Surrogate-model predictions

P42/mnm TiO2(110) on P63/mmc ScAl3C3(0001) | ML-r²SCAN+rVV10 | work of separation W_sep 2.11 J/m^2
Fm-3m Co2MnGe(100) on Fm-3m ZrN(100) | ML-r²SCAN+rVV10 | work of separation W_sep 3.12 J/m^2
P6422 TaSi2(10-10) on P42/mnm ZnF2(110) | ML-r²SCAN+rVV10 (remark: this method failed a lab check: work of separation) | work of separation W_sep 1.56 J/m^2
Sr2Nb5O9(001) (P4/mmm) with a V5Si3(100) (I4/mcm) overlayer | ML-r²SCAN+rVV10 | work of separation W_sep 2.32 J/m^2
AgCuS(100) (Cmcm) with a RuAs2(001) (Pnnm) overlayer | ML-r²SCAN+rVV10 | work of separation W_sep 1.27 J/m^2
InS(101) (Pnnm) with a Be(0001) (P63/mmc) overlayer | ML-r²SCAN+rVV10 (remark: this method failed a lab check: work of separation) | work of separation W_sep 1.05 J/m^2
MnAs(10-10) (P63/mmc) with a LaCd(100) (Pm-3m) overlayer | ML-r²SCAN+rVV10 | work of separation W_sep 2.2 J/m^2
Fm-3m Pb(100) on P4/nmm ZrSiSe(001) | ML-r²SCAN+rVV10 | work of separation W_sep 0.56 J/m^2
Bi2SiO5(100) (Cmc21) with a LuS(100) (Fm-3m) overlayer | ML-r²SCAN+rVV10 (remark: this method failed a lab check: work of separation) | work of separation W_sep 2.86 J/m^2
BAs(110) (F-43m) with a PrH2(110) (Fm-3m) overlayer | ML-r²SCAN+rVV10 (remark: this method failed a lab check: work of separation) | work of separation W_sep 1.37 J/m^2
LiGa(111) (Fd-3m) with a RuAl(110) (Pm-3m) overlayer | ML-r²SCAN+rVV10 | work of separation W_sep 2.54 J/m^2
SrZrO3(100) (Pm-3m) with a LaZn5(10-10) (P6/mmm) overlayer | ML-r²SCAN+rVV10 (remark: this method failed a lab check: work of separation) | work of separation W_sep 1.75 J/m^2
YPd3(100) (Pm-3m) with a Hf5Al3N(10-10) (P63/mcm) overlayer | ML-r²SCAN+rVV10 | work of separation W_sep 4.13 J/m^2
NdPdBi(100) (F-43m) with a Ca3SnO(100) (Pm-3m) overlayer | ML-r²SCAN+rVV10 | work of separation W_sep 1.29 J/m^2
AgScO2(01-12) (R-3m) with a ScAl3(100) (Pm-3m) overlayer | ML-r²SCAN+rVV10 (remark: this method failed a lab check: work of separation) | work of separation W_sep 2.11 J/m^2
Al(001)/Ti-terminated Ti2GaC(0001) interface | ML-r²SCAN+rVV10 (remark: this method has passed no lab check, and failed one on pairs that react) | work of separation W_sep 4.07 J/m^2
Mo(110) on OsB2(110) (ruthenium diboride structure) | ML-r²SCAN+rVV10 (remark: this method has passed no lab check, and failed one on pairs that react) | work of separation W_sep 5.02 J/m^2
Ba3Nb2O8(0001) (R-3m) with a Hf2N2S(0001) (P-3m1) overlayer | ML-r²SCAN+rVV10 | work of separation W_sep 0.45 J/m^2
As2S3(010) (P21/c) with a Mo(100) (Im-3m) overlayer | ML-r²SCAN+rVV10 (remark: this method failed a lab check: work of separation) | work of separation W_sep 2.9 J/m^2
BAs(111)B (F-43m) with a Pb3O4(110) (Pbam) overlayer | ML-r²SCAN+rVV10 | work of separation W_sep 1.72 J/m^2
La2O3(0001) (P-3m1) with a SrTl(100) (Pm-3m) overlayer | ML-r²SCAN+rVV10 (remark: this method failed a lab check: work of separation) | work of separation W_sep 0.77 J/m^2
W2C(111) (Pbcn) with a TaP(103) (I41md) overlayer | ML-r²SCAN+rVV10 | work of separation W_sep 3.32 J/m^2
Im-3m Fe(110) on P-3m1 La2O3(01-11) | ML-r²SCAN+rVV10 (remark: this method failed a lab check: work of separation) | work of separation W_sep 1.43 J/m^2
ScVO4(101) (I41/amd) with an YGe(111) (Cmcm) overlayer | ML-r²SCAN+rVV10 (remark: this method failed a lab check: work of separation) | work of separation W_sep 1.87 J/m^2